Approximate values from a learned model for known or invented materials (not simulated directly)

Formula; Symmetry; Method; Poisson ratio
Ti4MnGa11; P4mm; ML-r2SCAN; 0.217
MgRu6V5; C2/m, monoclinic; ML-r2SCAN; 0.300
Te3VY; Pnma, orthorhombic; ML-r2SCAN; 0.280
AuCIrY2; P4/mmm, tetragonal; ML-r2SCAN; 0.296
Nb10GaNiMo8; P21/m; ML-r2SCAN; 0.340
B4Cr2Ti; Immm, orthorhombic; ML-r2SCAN; 0.135
Al16Ir7Sc6; Fm-3m, cubic; ML-r2SCAN; 0.279
Al4Ir3La2Zn; P-4m2, tetragonal; ML-r2SCAN; 0.419
Ta4Ir5Al; P2/m; ML-r2SCAN; 0.318
Co8PdS8; Fm-3m, cubic; ML-r2SCAN; 0.250
Zn3VFe12; P4/mmm; ML-r2SCAN; 0.328
Ge3IrNi12; P4/mmm, tetragonal; ML-r2SCAN; 0.311